Approximate values: calculated results with some random noise added.

The approximate HSE06 result for the binding energy (positive if they attract) (As_Si(+1) + As_Si(+1) + e⁻ → As_Si–As_Si(+1)) of a complex of silicon-site arsenic and silicon-site arsenic in zincblende SiGe (an ordered alloy) (remark: As_Si–As_Si can rearrange into a lower defect) is about 0.12 eV.
What does approximate HSE06 give for the binding energy (positive if they attract) (Fermi level at mid-gap) of a complex of gallium-site lithium and gallium-site lithium in beta-gallia (No. 12)? -0.58 eV.
We consider vanadium (V, which isn't a vacancy) on Si's site next to interstitial C in 4H-SiC (P63mc), for which the approximate HSE06 binding energy (positive if they attract) (vanadium_Si(+1) + C_i(+2) → vanadium_Si–C_i(+3)) is 1.05 eV.
Applied to a vacancy of Ga next to interstitial H in InGaZnO4 (P2/m, an ordered alloy) (remark: the host may rearrange around v_Ga–H_i(+1); the host may rearrange around v_Ga(0); v_Ga can rearrange into a lower defect), approximate HSE06 gives the binding energy (positive if they attract) (v_Ga(0) + H_i(+1) → v_Ga–H_i(+1)) as about 1.7 eV.
Approximate HSE06 predicts the binding energy (positive if they attract) (Ca_Al(-1) + Ga_Al(-2) → Ca_Al–Ga_Al(-3)) for a complex of aluminum-site calcium and aluminum-site gallium in alpha-aluminium oxide (remark: some electrons of Ca_Al–Ga_Al(-3) may be the host's own; some electrons of Ga_Al(-2) may be the host's own) to be -0.41 eV.
We report the approximate HSE06 binding energy (positive if they attract) (Fermi level at mid-gap) for a complex of oxygen-site nitrogen and the copper vacancy in dicopper oxide (Cu2O) (No. 224) as -0.30 eV.
System: F on O's site next to a vacancy of O in cubic Sc2O3 (Ia-3); functional: approximate HSE06; binding energy (positive if they attract) (F_O(0) + v_O(0) → F_O–v_O(0)): about 0.2 eV.
The approximate HSE06 binding energy (positive if they attract) (Fermi level at the conduction band's bottom) for Ga on Zr's site next to Y on Zr's site in monoclinic ZrO2 (P21/c) is about 0.15 eV.
Applied to a complex of nitrogen-site arsenic and the fluorine interstitial in gallium mononitride (GaN) (remark: As_N–F_i can rearrange into a lower defect; F_i can rearrange into a lower defect), approximate r²SCAN gives the binding energy (positive if they attract) (As_N(0) + F_i(-1) → As_N–F_i(-1)) as -0.49 eV.
